Pt4Ni19Nb2Sc12Ca3 (space group No. 6) by ML-r2SCAN meta-GGA → states at the Fermi level 0.568 per eV per atom
YbCaSn (space group P-62m) by ML-r2SCAN meta-GGA → states at the Fermi level 0.263 per eV per atom
MoSc2Ge (space group No. 123) by ML-r2SCAN meta-GGA → states at the Fermi level 0.649 per eV per atom
Al9Co3Sc (space group No. 12) by ML-r2SCAN meta-GGA → states at the Fermi level 0.359 per eV per atom
Pd5LaSrSb2 (space group No. 123) by ML-r2SCAN meta-GGA → states at the Fermi level 0.271 per eV per atom
Au3Pt4Pd8Al9Ba6 (space group No. 115) by ML-r2SCAN meta-GGA → states at the Fermi level 0.429 per eV per atom
Cr3VAs4 (space group No. 10) by ML-r2SCAN meta-GGA → states at the Fermi level 0.342 per eV per atom
Zn2Rh2SrB (space group No. 123) by ML-r2SCAN meta-GGA → states at the Fermi level 0.385 per eV per atom
YNiGa6 (space group P4mm) by ML-r2SCAN meta-GGA → states at the Fermi level 0.219 per eV per atom
Y3Ag4Hf2Ge2 (space group Immm) by ML-r2SCAN meta-GGA → states at the Fermi level 0.501 per eV per atom
Ca2Fe8B3 (space group No. 59) by ML-r2SCAN meta-GGA → states at the Fermi level 0.418 per eV per atom
SnFe3Cr3Sb2 (space group No. 189) by ML-r2SCAN meta-GGA → states at the Fermi level 0.612 per eV per atom